Machine-learning estimates, not calculations

Task: estimate the estimated HSE result for substitutional indium on the hafnium site paired with a zirconium vacancy (InHf–VZr) in monoclinic ordered Hf$_{0.5}$Zr$_{0.5}$O$_{2}$ in Pc (long-range-ordered alloy) (remark: shallow levels aren't counted).
Answer: triple acceptor level (2-/3-) above E$_{v}$ 1.92 eV

Q: What does ML-HSE give for Li on Hf's site next to interstitial Na in HfO2 in Pca21 (remark: shallow levels aren't counted)?
A: The double donor level (2+/1+) above E$_{v}$ is 0.46 eV.

Q: What does ML-HSE give for Cl on O's site next to interstitial Cu in alpha-Al2O3 in R-3c (remark: shallow levels aren't counted)?
A: The transition level (2+/0) above E$_{v}$ is 6.59 eV.

Task: estimate the estimated HSE result for Se on O's site next to interstitial K in α-quartz SiO2 in P3221 (remark: shallow levels aren't counted).
Answer: transition level (1+/1-) above E$_{v}$ 6.15 eV